formula & symmetry & case & theory & VBM depth below vacuum [eV] \\
\hline
Ga2O3 & Pna21 & (120) surface & ML-r²SCAN & 7.12 \\
(201)-oriented RbK5O3 surface & C2/m & - & ML-r2SCAN+rVV10 & 1.64 \\